In place of calculations or measurements, all entries below give a machine-learned model's estimate of what the named method would yield. Some random noise has been added.

Estimated r2SCAN puts the segregation energy (minimum dopant energy over interface sites minus its energy within the semiconductor) for the Ti3Cu4/Si(001) interface with a single F interstitial (remark: an idealized interface) at -1.6 eV.
The segregation energy per dopant atom obtained with estimated r2SCAN for substitutional In on the Si site sitting between the PtGa2 film and the SiGe(110) surface (remark: an idealized interface) is -1.30 eV.
The estimated r2SCAN prediction for the segregation energy (dopant energy at the best interface site minus that inside the semiconductor) of a single Ru interstitial at the buried interface of Mo8P5-covered Si(111) (remark: an idealized interface) is -1.7 eV.
Here the interfacial segregation energy for an interface between Nb6C5 (relaxed from COD 1536531) and Si(111) containing a single Sc interstitial (remark: an idealized interface) is given by estimated r2SCAN as about -2.1 eV.
Note on one Na atom in an interstitial position where amorphous Sc2O3 meets Si3Ge(001) (remark: an idealized interface; a learned potential made the glass): interfacial segregation energy (energy at the preferred interface site, taking the semiconductor interior as zero) with estimated r2SCAN is -3.22 eV.
In the case of the HfN/Ge(110) heterointerface hosting the Al_Ge substitutional defect (remark: an idealized interface), the segregation energy (negative when the best interface site is more stable than a site inside the semiconductor) from estimated r2SCAN is 0.5 eV.
Result for substitutional P at the interface of Ge(110) with an overlayer of VSi2 (CrSi2 type) (remark: an idealized interface), estimated r2SCAN level, segregation energy per atom (most stable interface position minus a position inside the semiconductor): about -1.73 eV.
Estimated r2SCAN best-site segregation energy for the Co_i defect at the boundary between SiGe(001) and a film of amorphous La0.6Sc0.4O1.5 (remark: an idealized interface; a learned potential made the glass): about -1.49 eV.
With the estimated r2SCAN functional, the interface segregation energy (lowest-energy interface site minus semiconductor bulk site) for Mg on Si(001) with the Co_i defect at the interface (remark: an idealized interface) works out to -2.4 eV.
The value we adopt for the estimated r2SCAN segregation energy (final minus initial energy as the dopant leaves the semiconductor interior for the best interface site) of a single Sc interstitial at the interface of SiGe(001) with an overlayer of ScGa2 (remark: an idealized interface) is -2.44 eV.
The predicted interfacial dopant segregation energy for a single P atom replacing Si at the Si(111) face beneath a layer of BaGe (remark: an idealized interface), using estimated r2SCAN, is about -1.6 eV.
Evaluating the energy of segregation (dopant at the optimal interface site minus dopant in the semiconductor) for a single As atom replacing Si at the interface of Pb on Si(001) (remark: an idealized interface) with estimated r2SCAN gives -1.05 eV.
Note that the estimated r2SCAN segregation energy per atom (most stable interface position minus a position inside the semiconductor) for a substitutional P atom at the interface of Ge(110) with an overlayer of ScSi (CrB type) (remark: an idealized interface) is about -1.83 eV.
For substitutional Zn on the Ge site at an interface site in the Pt2Ge/Ge(001) stack (remark: an idealized interface), we find the estimated r2SCAN best-site segregation energy to be about -0.7 eV.
At the estimated r2SCAN level, the segregation energy (energy change on moving the dopant from inside the semiconductor to its most stable interface site) for a single Ni interstitial at the plane of contact between Mo and Ge(111) (remark: an idealized interface) is -1.7 eV.
With the estimated r2SCAN functional, the interfacial segregation energy for the P-on-Si substitution sitting between the Pt (fcc) film and the Si(001) surface (remark: an idealized interface) works out to about -1.0 eV.
At the estimated r2SCAN level, the segregation energy (dopant energy at the best interface site minus that inside the semiconductor) for the S_Si substitutional defect at an interface site in the Nb3Rh/Si(001) stack (remark: an idealized interface) is about -2.1 eV.
